A fitted model's guesses for possibly hypothetical materials (not calculations):

ML-r2SCAN meta-GGA run on Sc6Zn9GaN13 (space group Cm) finished: incompressibility = 157 GPa
ML-r2SCAN meta-GGA run on CuTaSi2As2 (space group P4mm, no. 99) finished: incompressibility = 140 GPa
ML-r2SCAN meta-GGA run on La10Pb4Se3 (space group I4/mmm) finished: incompressibility = 55 GPa
ML-r2SCAN meta-GGA run on Ba2SiO4 (space group Pccm, no. 49) finished: incompressibility = 78 GPa
ML-r2SCAN meta-GGA run on HgC4N2H14Cl4 (space group P21/c, no. 14) finished: incompressibility = 18.0 GPa
ML-r2SCAN meta-GGA run on Rb3Ta3O12B2 (space group P-62m, no. 189) finished: incompressibility = 151 GPa
ML-r2SCAN meta-GGA run on Ga2CoRh3 (space group P-3m1, no. 164) finished: incompressibility = 217 GPa
ML-r2SCAN meta-GGA run on Cd5B3O9F (space group Cm, no. 8) finished: incompressibility = 116 GPa
ML-r2SCAN+rVV10 run on Sn4SeS3 (space group Pm, no. 6) finished: incompressibility = 31.9 GPa
ML-r2SCAN+rVV10 run on AgBi2O6P (space group Pna21, no. 33) finished: incompressibility = 68 GPa
ML-r2SCAN meta-GGA run on ReCsO4 (space group I41/amd, no. 141) finished: incompressibility = 18.3 GPa
ML-r2SCAN meta-GGA run on Rh5NiTa2 (space group Pbam, no. 55) finished: incompressibility = 273 GPa